GaAs (110)/ZnSnAs2 (110) heterojunction / ML-r2SCAN+rVV10 with HSE06 band edges / valence offset (film less substrate) -0.05 eV
Ba5Ta4O15 (0001)/InP (110) heterojunction / ML-r2SCAN+rVV10 with HSE06 band edges / valence offset (film less substrate) -1.98 eV
P4/nmm LaOCl(001) on I-4 ZnGa2Se4(100) / ML-r2SCAN+rVV10 with HSE06 band edges / valence offset (film less substrate) -0.92 eV
Ge2Sb2Te5 (0001)/MgB9N (10-11) heterojunction, lattice match 2 / ML-r2SCAN+rVV10 with HSE06 band edges / valence offset (film less substrate) 0.76 eV
ZnGeAs2 (110)/CuAlSe2 (101) heterojunction, lattice match 3 / ML-r2SCAN+rVV10 with HSE06 band edges / valence offset (film less substrate) 0.70 eV
CdGeAs2 (101)/ZnTe (110) heterojunction / ML-r2SCAN+rVV10 with HSE06 band edges / valence offset (film less substrate) 0.27 eV
Si3Ge (112) [diamond structure (110)]/Cu2GeSe3 (010) heterojunction / ML-r2SCAN+rVV10 with HSE06 band edges / valence offset (film less substrate) -0.02 eV
SnO2 (101)/Ge2As2Te5 (0001) heterojunction / ML-r2SCAN+rVV10 with HSE06 band edges / valence offset (film less substrate) -2.81 eV